Output of a DFT surrogate (not first-principles results)

ScMn3Pt12 [P4/mmm] was studied in ML-DFT (r2SCAN), where its imaginary part of the interband dielectric function at 3 eV equals 19.
Rh3IrPt4 [P4/mnc] was studied in ML-DFT (r2SCAN), where its imaginary part of the interband dielectric function at 3 eV equals 13.
LaMgGa4 [Immm] was studied in ML-DFT (r2SCAN), where its imaginary part of the interband dielectric function at 3 eV equals 18.
ReAuSn4 [P6_3/mmc] was studied in ML-DFT (r2SCAN), where its imaginary part of the interband dielectric function at 3 eV equals 21.
Within ML-DFT (r2SCAN), Pd7Au2 [P-3m1] is found to have an imaginary part of the interband dielectric function at 3 eV of 10.
La2Pd4RuSi3 [C2] was studied in ML-DFT (r2SCAN), where its imaginary part of the interband dielectric function at 3 eV equals 11.
NbW2Ir3 [P4/mmm] was studied in ML-DFT (r2SCAN), where its imaginary part of the interband dielectric function at 3 eV equals 26.
Within ML-DFT (r2SCAN), V2Sn [Pnma] is found to have an imaginary part of the interband dielectric function at 3 eV of 19.
Within ML-DFT (r2SCAN), LaTh3C4 [R-3m] is found to have an imaginary part of the interband dielectric function at 3 eV of 8.
Dy4PbSb3 [Pm-3m] was studied in ML-DFT (r2SCAN), where its imaginary part of the interband dielectric function at 3 eV equals 11.
Ca3Mg2In3Pt [Cm] was studied in ML-DFT (r2SCAN), where its imaginary part of the interband dielectric function at 3 eV equals 9.
Within ML-DFT (r2SCAN), NiIn4 [P4/mmm] is found to have an imaginary part of the interband dielectric function at 3 eV of 11.
Al2Ti5N3 [R-3m] was studied in ML-DFT (r2SCAN), where its imaginary part of the interband dielectric function at 3 eV equals 12.
Nb2IrAl3 [P6_3/mmc] was studied in ML-DFT (r2SCAN), where its imaginary part of the interband dielectric function at 3 eV equals 16.
Within ML-DFT (r2SCAN), Nb6SbSe [Pm-3] is found to have an imaginary part of the interband dielectric function at 3 eV of 22.
CaIrZnGe [R3m] was studied in ML-DFT (r2SCAN), where its imaginary part of the interband dielectric function at 3 eV equals 6.7.
SrCuMg [C2/m] was studied in ML-DFT (r2SCAN), where its imaginary part of the interband dielectric function at 3 eV equals 4.8.
RuRh2Ge3 [P4/mmm] was studied in ML-DFT (r2SCAN), where its imaginary part of the interband dielectric function at 3 eV equals 15.
CaMgPd5P2 [P4/mmm] was studied in ML-DFT (r2SCAN), where its imaginary part of the interband dielectric function at 3 eV equals 9.
Within ML-DFT (r2SCAN), VNbRhIr [I-4m2] is found to have an imaginary part of the interband dielectric function at 3 eV of 27.
Within ML-DFT (r2SCAN), V4NiAuC2 [P-6m2] is found to have an imaginary part of the interband dielectric function at 3 eV of 16.
Within ML-DFT (r2SCAN), LaYCuAg [Imm2] is found to have an imaginary part of the interband dielectric function at 3 eV of 8.
ordered Ba1.5Ca1.5La2MgAg4 [Immm] was studied in ML-DFT (r2SCAN), where its imaginary part of the interband dielectric function at 3 eV equals 5.1.
Within ML-DFT (r2SCAN), Sr6CuSi3Pt13 [P4/mmm] is found to have an imaginary part of the interband dielectric function at 3 eV of 10.
MgAgAuGa [F-43m] was studied in ML-DFT (r2SCAN), where its imaginary part of the interband dielectric function at 3 eV equals 11.
AlAg2Hg5 [I4/mmm] was studied in ML-DFT (r2SCAN), where its imaginary part of the interband dielectric function at 3 eV equals 8.
Pd4Rh5Au [P4/mmm] was studied in ML-DFT (r2SCAN), where its imaginary part of the interband dielectric function at 3 eV equals 12.
Within ML-DFT (r2SCAN), Th3Sc2Ni6Ir9Pb2 [P6/mmm] is found to have an imaginary part of the interband dielectric function at 3 eV of 17.
Within ML-DFT (r2SCAN), Al3Zn3Bi14Ir2O13 [P-4m2] is found to have an imaginary part of the interband dielectric function at 3 eV of 10.
Y3Mg2Ga [P-3m1] was studied in ML-DFT (r2SCAN), where its imaginary part of the interband dielectric function at 3 eV equals 13.
Sr2Sm3Ga5Ge2Pt3 [I-43m] was studied in ML-DFT (r2SCAN), where its imaginary part of the interband dielectric function at 3 eV equals 12.
Within ML-DFT (r2SCAN), Cu3Au2 [P-42_1m] is found to have an imaginary part of the interband dielectric function at 3 eV of 8.